ML-HSE06 + SOC predicts that the junction between HgMgS (31.25% Hg) and Al0.5625Ga0.4375As0.4375Sb0.5625 on a (110) InP substrate (remark: this method failed a lab check) has a valence band offset E_v(Hg0.3125Mg0.6875S) − E_v(Al0.5625Ga0.4375As0.4375Sb0.5625) of -1.80 eV.
ML-r2SCAN predicts that the (10-10) surface of Sc3CuAl3In2 in P-62m has an electron work function of 3.67 eV.
ML-HSE06 predicts that the (111) facet of Ti2Al2O7 in Cmcm, #63 (from the bulk band edges) has a valence band maximum below the vacuum level of 8.04 eV.
ML-r2SCAN gives a neutral oxygen monovacancy in Ti2CaO5 in Cmcm, #63 (in the oxygen-rich limit) an energy of formation of 5.30 eV.